Estimates, from a fitted model

For each compound: ML-estimated atomic volume [Å³]; ML-estimated θ_D [kelvins]; ML-estimated bulk modulus [GPa]
In2P2H16C4O7N2: 9.99 297 19
In1 Li1 Nd1: 25.0 221 47
Co1.61Zn0.39O: 10.49 399 180
C4 Cu8 N8 S16 Si5 (P4_2/mmc): 21.0 261 29
Cs1 F6 Sr2: 18.68 257 40
Al1 Te1: 29.4 199 28
Ba16 N19 Ta5 (P-1): 21.3 236 61
CaGa0.99Al0.01SnH: 20.6 302 44
Au1 Rb2 S4 Ta1 (Fddd): 29.3 140 18
Sc4Sb3: 23.2 289 79
Ag7 As3 S11: 22.0 193 41
Fe1 Na2 O8 P2 Sr1: 12.26 469 73
Mg0.75Zn0.25Sb: 26.6 246 45
AgBi2Sb3S11: 23.6 202 35
RbH3C4SCl2O2: 15.33 206 11
H12 O2 Sn16: 19.62 175 26